Surrogate-model predictions

Within estimated r²SCAN+rVV10, a film of rhombohedral Ti<sub>5</sub>Al<sub>2</sub>C<sub>3</sub>(0001) on hexagonal Sc<sub>5</sub>Si<sub>3</sub>(0001) is found to have a work of separation of 3.6 J/m².

Within estimated r²SCAN+rVV10, a film of trigonal Tm<sub>2</sub>O<sub>2</sub>S(0001) on hexagonal ZnS(0001)B is found to have a work of separation of 0.57 J/m².

Within estimated r²SCAN+rVV10, a film of tetragonal Sn(110) on orthorhombic Cs<sub>2</sub>P<sub>3</sub>(001) (remark: this method failed a lab check: work of separation) is found to have a work of separation of 0.28 J/m².

Within estimated r²SCAN+rVV10, a film of rhombohedral PdCoO<sub>2</sub>(01-12) on rhombohedral CdCl<sub>2</sub>(0001) (remark: this method failed a lab check: work of separation) is found to have a work of separation of 0.32 J/m².

Within estimated r²SCAN+rVV10, a film of orthorhombic MoGe<sub>2</sub>(001) on fcc Cu(111) is found to have a work of separation of 2.99 J/m².

Im-3m Mo(100) on P4/mmm CoPt(100) was studied in estimated r²SCAN+rVV10, where its work of separation equals 4.86 J/m².

a film of hexagonal MoN(10-10) on cubic ZrIr<sub>3</sub>(100) was studied in estimated r²SCAN+rVV10, where its work of separation equals 4.98 J/m².

a film of orthorhombic Cu<sub>2</sub>SnTe<sub>3</sub>(101) on hexagonal Ti(0001) was studied in estimated r²SCAN+rVV10, where its work of separation equals 2.85 J/m².

the interface between Ce(111) and Ta<sub>2</sub>Si(112) was studied in estimated r²SCAN+rVV10 (remark: this method has passed no lab check, and failed one on pairs that react), where its work of separation equals 3.34 J/m².

a film of trigonal Sb<sub>2</sub>Te(0001) on rhombohedral TlBiS<sub>2</sub>(01-12) was studied in estimated r²SCAN+rVV10 (remark: this method failed a lab check: work of separation), where its work of separation equals 0.41 J/m².

Within estimated r²SCAN+rVV10, P63/mmc Re(10-11) on C2/m Nb2Se(001) is found to have a work of separation of 2.77 J/m².

a film of C11b TaNi<sub>2</sub>(001) on orthorhombic CaSO<sub>4</sub>(010) was studied in estimated r²SCAN+rVV10 (remark: this method failed a lab check: work of separation), where its work of separation equals 0.73 J/m².

Within estimated r²SCAN+rVV10, a film of monoclinic Ta<sub>6</sub>S(001) on tetragonal Mo<sub>5</sub>Si<sub>3</sub>(101) is found to have a work of separation of 4.86 J/m².

I4/mmm TaNi2(110) on R-3 CaPdF6(01-12) was studied in estimated r²SCAN+rVV10 (remark: this method failed a lab check: work of separation), where its work of separation equals 3.65 J/m².

Within estimated r²SCAN+rVV10, a film of tetragonal NbP(001) on tetragonal NiF<sub>2</sub>(100) (remark: this method failed a lab check: work of separation) is found to have a work of separation of 1.32 J/m².

a film of hexagonal NbSi<sub>2</sub>(10-10) on CaCu5-type YCo<sub>5</sub>(10-10) was studied in estimated r²SCAN+rVV10, where its work of separation equals 4.79 J/m².

the interface between CuZn(110) and TiSi-ended Ti<sub>5</sub>Si<sub>3</sub>(0001) was studied in estimated r²SCAN+rVV10 (remark: this method has passed no lab check, and failed one on pairs that react), where its work of separation equals 2.84 J/m².

I-43d Y2C3(100) on I41/a BaWO4(001) was studied in estimated r²SCAN+rVV10 (remark: this method failed a lab check: work of separation), where its work of separation equals 1.01 J/m².

Within estimated r²SCAN+rVV10, Fd-3m Ag2MoO4(110) on F-43m BN(110) is found to have a work of separation of 1.05 J/m².

a film of trigonal MgCl<sub>2</sub>(0001) on cubic LiBr(110) was studied in estimated r²SCAN+rVV10, where its work of separation equals 0.15 J/m².

a film of trigonal TiSe<sub>2</sub>(0001) on hexagonal Hf(10-11) was studied in estimated r²SCAN+rVV10, where its work of separation equals 2.6 J/m².

P-4m2 InGaP2(001) [zincblende (100)] on Cmcm Sr3Sn2O7(100) was studied in estimated r²SCAN+rVV10, where its work of separation equals 1.14 J/m².

Im-3m V(100) on I41/amd Mo2N(001) was studied in estimated r²SCAN+rVV10, where its work of separation equals 6.16 J/m².

Fm-3m ThN(111) on F-43m ScAuSn(110) was studied in estimated r²SCAN+rVV10 (remark: this method failed a lab check: work of separation), where its work of separation equals 2.71 J/m².

Pnma LaScO3(001) on I4mm Pb2ZrTiO6(100) [perovskite (110)] was studied in estimated r²SCAN+rVV10, where its work of separation equals 3.11 J/m².

Within estimated r²SCAN+rVV10, a film of cubic Fe(111) on trigonal La<sub>2</sub>O<sub>3</sub>(01-11) (remark: this method failed a lab check: work of separation) is found to have a work of separation of 1.7 J/m².

Within estimated r²SCAN+rVV10, Cmce CoGe2(110) on P21/c Co2Al9(101) is found to have a work of separation of 3.34 J/m².

a film of tetragonal PbTiO<sub>3</sub>(100) on rhombohedral Ba<sub>2</sub>NF(0001) was studied in estimated r²SCAN+rVV10, where its work of separation equals 1.21 J/m².

a film of rhombohedral PdCoO<sub>2</sub>(01-15) on tetragonal Nb<sub>5</sub>Se<sub>4</sub>(100) was studied in estimated r²SCAN+rVV10, where its work of separation equals 1.4 J/m².

Within estimated r²SCAN+rVV10, P63/mmc Be(0001) on R-3m RbYS2(11-20) (remark: this method failed a lab check: work of separation) is found to have a work of separation of 0.73 J/m².

Within estimated r²SCAN+rVV10, a film of cubic Fe(100) on cubic InAs(100) (remark: this method failed a lab check: work of separation) is found to have a work of separation of 2.41 J/m².

Within estimated r²SCAN+rVV10, a film of body-centered cubic K(110) on cubic Y<sub>2</sub>Ti<sub>2</sub>O<sub>7</sub>(110) (remark: this method failed a lab check: work of separation) is found to have a work of separation of 0.86 J/m².